Machine-learning estimates, not calculations

[surrogate HSE06] bixbyite In2O3, vacancy left by a missing O atom adjacent to an extra Mn atom between lattice sites (remark: shallow levels aren't counted): thermodynamic charge transition level (+5/+4) from the valence band = 0.71 eV
[ML-HSE06] sapphire (Al2O3), nearest-neighbor pair of Mg at an Al site and Br at an O site: binding energy for E_F pinned at the conduction band's bottom = -0.12 eV
[ML-r2SCAN] zircon, ZrSiO4, vacancy-assisted S on O sites (with V_O) with charge +2: migration barrier = 2.34 eV
[estimated r2SCAN] germanium, interstitial Ta carrying total charge -1: migration barrier = 1.64 eV
[ML-HSE06] 3C-SiC, Si-site Cl with an adjacent Si vacancy with charge +1: migration barrier = 5.66 eV
[estimated HSE06] AlAs (F-43m), Ge atom at an interstitial site in the -2 charge state, zinc-blende: migration energy = 1.08 eV
[ML-r2SCAN] GaN (P63mc), Nb_Ga-V_Ga pair in the -3 charge state, wurtzite: long-range migration barrier = 2.57 eV
[surrogate r2SCAN] ZnSe (F-43m), Mn interstitial in the +3 charge state, zinc-blende: migration barrier = 0.86 eV
[ML-predicted HSE06 hybrid DFT] alpha-quartz silica, nitrogen at the oxygen position paired with the vanadium interstitial: E_bind (energy cost of separating the pair) for neutral pair from neutral constituents = 3.9 eV
[surrogate r2SCAN] garnet Y3Al5O12, +3 state of I_O with a neighbouring V_O: migration barrier = 2.6 eV
[ML-HSE06] 2H-WS2, complex of substitutional selenium on the sulfur sublattice and silicon at a tungsten site: fixed-charge binding energy for Se_S(0) + Si_W(-1) → Se_S–Si_W(-1) = -0.02 eV
[ML-estimated r2SCAN] zinc-blende BAs, Si(i) [+2]: kinetic barrier to long-range diffusion = 1.59 eV
[ML-estimated HSE06] cubic Y2O3 (Ia-3), nearest-neighbor pair of a hydrogen atom at an interstitial site and a hydrogen interstitial (remark: shallow levels aren't counted): E_C − ε(+2/0) = 2.73 eV
[ML-predicted HSE06] InGaZnO4 (P2/m), substitutional Na on the Ga site as a nearest neighbour of Ga substituting for Zn, an ordered alloy: binding energy (positive if they attract) (between neutral defects) = 2.76 eV
[ML-predicted HSE06] diamond cubic Si (Fd-3m), Cr interstitial as a nearest neighbour of a single Cl interstitial: pair binding energy (Cl_i(0) + Cr_i(0) → Cl_i–Cr_i(0)) = 1.07 eV
[estimated r2SCAN] AlN (P63mc), Ag interstitial in the +2 charge state, wurtzite: migration enthalpy = 0.96 eV
[ML-predicted HSE06] bixbyite Sc2O3, nearest-neighbor pair of Cd on the Sc site and substitutional C on the O sublattice: complex binding energy with E_F at the conduction band's bottom = -0.31 eV
[surrogate HSE06] molybdenite (MoS2) (P63/mmc), F on S's site next to interstitial C: E_B (neutral) = 1.63 eV
[ML-estimated HSE06] rhombohedral LaAlO3, F on O's site next to Mo on La's site: binding energy in the neutral charge state = 1.02 eV
[ML-predicted HSE06] zinc-blende GaAs (F-43m), Ga in place of one As atom paired with substitutional Hf on the Ga sublattice: stabilization energy of the pair in Ga_As(0) + Hf_Ga(+1) → Ga_As–Hf_Ga(+1) = 0.34 eV
[ML-estimated HSE06] monoclinic HfO2, Mo_Hf substitution next to Si replacing an O atom: binding energy (Fermi level at the conduction band's bottom) = 0.37 eV
[estimated HSE06] monoclinic ZrO2 (P21/c), nearest-neighbour pair of As at a site normally held by Zr and the Nb-on-Zr substitution (remark: shallow levels aren't counted): location of ε(-3/-4) above the valence band edge = 4.87 eV
[ML-estimated r2SCAN] YOF (R-3m), Pd in interstitial configuration in charge state +2, rhombohedral: migration barrier = 1.92 eV
[surrogate HSE06] tetragonal SrTiO3, Ta occupying one Ti site next to Al occupying one Ti site (remark: shallow levels aren't counted): +2/0 thermodynamic level (from VBM) = 0.37 eV